# A fitted model's guesses for materials that may not exist (not calculations)

## Fm-3m SnTe(100) on P42/nmc ZrO2(001), fit 3
ML-r2SCAN+rVV10 results
remark: this method failed a lab check
work per unit area to separate the interface into two free surfaces: 0.41 J m⁻²

## CuGaS₂(101) on a CaS(100) substrate, lattice match 2
ML-r2SCAN+rVV10 results
remark: this method failed a lab check
work per unit area to separate the interface into two free surfaces: 0.50 J m⁻²

## P21/m V2O5(001) on F-43m GaAs(111)A, fit 3
ML-r2SCAN+rVV10 results
remark: this method failed a lab check
work per unit area to separate the interface into two free surfaces: 1.02 J m⁻²

## ZrSi(010) on a SrTa₂O₆(101) substrate
ML-r2SCAN+rVV10 results
remark: this method failed a lab check
work per unit area to separate the interface into two free surfaces: 0.88 J m⁻²

## Pd₃P₂S₈(0001) on an AgCd₂GaS₄(100) substrate
ML-r2SCAN+rVV10 results
remark: this method failed a lab check
work per unit area to separate the interface into two free surfaces: 0.18 J m⁻²

## Hg₂GeSe₄(001) on an AgCoO₂(101̄0) substrate
ML-r2SCAN+rVV10 results
remark: this method failed a lab check
work per unit area to separate the interface into two free surfaces: 0.64 J m⁻²

## TiNiSn(110) on a KrF₂(101) substrate
ML-r2SCAN+rVV10 results
remark: this method failed a lab check
work per unit area to separate the interface into two free surfaces: 5.22 J m⁻²

## SrBi₂Ta₂O₉(100) on an YAg(100) substrate
ML-r2SCAN+rVV10 results
remark: this method failed a lab check
work per unit area to separate the interface into two free surfaces: 4.40 J m⁻²

## SrCO₃(101) on a BeTe(110) substrate
ML-r2SCAN+rVV10 results
remark: this method failed a lab check
work per unit area to separate the interface into two free surfaces: 0.64 J m⁻²

## TaB₂(101̄2) on a ScSi(010) substrate
ML-r2SCAN+rVV10 results
remark: this method failed a lab check
work per unit area to separate the interface into two free surfaces: 3.20 J m⁻²

## KI(110) on a MgPSe₃(0001) substrate, lattice match 2
ML-r2SCAN+rVV10 results
remark: this method failed a lab check
work per unit area to separate the interface into two free surfaces: 0.17 J m⁻²

## Pm-3m PbTiO3(100) on Cmcm BaPd(010)
ML-r2SCAN+rVV10 results
remark: this method failed a lab check
work per unit area to separate the interface into two free surfaces: 1.78 J m⁻²

## YAg(100) on a Bi₂OS₂(001) substrate
ML-r2SCAN+rVV10 results
remark: this method failed a lab check
work per unit area to separate the interface into two free surfaces: 2.94 J m⁻²

## Fm-3m CaF2(111) on R-3c NaNO3(0001)
ML-r2SCAN+rVV10 results
remark: this method failed a lab check
work per unit area to separate the interface into two free surfaces: 0.36 J m⁻²

## P42/mnm IrO2(110) on R-3m CaCN2(01-12)
ML-r2SCAN+rVV10 results
remark: this method failed a lab check
work per unit area to separate the interface into two free surfaces: 1.46 J m⁻²

## CdO(100) on a TiO₂(112) [I4₁/amd] substrate
ML-r2SCAN+rVV10 results
remark: this method failed a lab check
work per unit area to separate the interface into two free surfaces: 0.83 J m⁻²

## Cr₂AlC(0001) on a cubic CdSe(111)A substrate, lattice match 2
ML-r2SCAN+rVV10 results
remark: this method failed a lab check
work per unit area to separate the interface into two free surfaces: 2.38 J m⁻²

## Sn(110) on a TiRu(110) substrate
ML-r2SCAN+rVV10 results
remark: this method failed a lab check
work per unit area to separate the interface into two free surfaces: 2.88 J m⁻²

## I4/mmm Sr2ZnN2(001) on Fm-3m Au(110), fit 4
ML-r2SCAN+rVV10 results
remark: this method failed a lab check
work per unit area to separate the interface into two free surfaces: 1.56 J m⁻²

## Pt(110) on a BaO₂H₂(001) substrate
ML-r2SCAN+rVV10 results
remark: this method failed a lab check
work per unit area to separate the interface into two free surfaces: 1.35 J m⁻²

## Ni₃P(100) on an AgI(110) substrate
ML-r2SCAN+rVV10 results
remark: this method failed a lab check
work per unit area to separate the interface into two free surfaces: 1.08 J m⁻²

## Sb₂Te₃(0001) on a RuSb₂(010) substrate
ML-r2SCAN+rVV10 results
remark: this method failed a lab check
work per unit area to separate the interface into two free surfaces: 0.46 J m⁻²

## NaCl(110) on a CuAlS₂(110) substrate
ML-r2SCAN+rVV10 results
remark: this method failed a lab check
work per unit area to separate the interface into two free surfaces: 0.59 J m⁻²

## LaAsTe(100) on a ZnAs₂(100) substrate
ML-r2SCAN+rVV10 results
remark: this method failed a lab check
work per unit area to separate the interface into two free surfaces: 0.79 J m⁻²

## Co₂FeAl(110) on a LaNi₂(111) substrate
ML-r2SCAN+rVV10 results
remark: this method failed a lab check
work per unit area to separate the interface into two free surfaces: 2.97 J m⁻²

## Sr₃P₂O₈(011̄2) on an InI(111) substrate
ML-r2SCAN+rVV10 results
remark: this method failed a lab check
work per unit area to separate the interface into two free surfaces: 0.58 J m⁻²

## Fm-3m Cs2PbCl6(111) on C2/c GdNbO4(110)
ML-r2SCAN+rVV10 results
remark: this method failed a lab check
work per unit area to separate the interface into two free surfaces: 0.53 J m⁻²

## Fm-3m LiF(100) on R-3c Al2O3(0001), fit 3
ML-r2SCAN+rVV10 results
remark: this method failed a lab check
work per unit area to separate the interface into two free surfaces: 1.23 J m⁻²

## TiSi₂(001) [Fddd] on a Sb₂Te₂Se(0001) substrate
ML-r2SCAN+rVV10 results
remark: this method failed a lab check
work per unit area to separate the interface into two free surfaces: 0.78 J m⁻²

## F-43m BAs(110) on I4/mmm Ca4P2O(001)
ML-r2SCAN+rVV10 results
remark: this method failed a lab check
work per unit area to separate the interface into two free surfaces: 0.57 J m⁻²

## SnS(100) on a GaP(100) substrate, lattice match 3
ML-r2SCAN+rVV10 results
remark: this method failed a lab check
work per unit area to separate the interface into two free surfaces: 0.67 J m⁻²

## RuAl(110) on an YAg(100) substrate, lattice match 4
ML-r2SCAN+rVV10 results
remark: this method failed a lab check
work per unit area to separate the interface into two free surfaces: 3.36 J m⁻²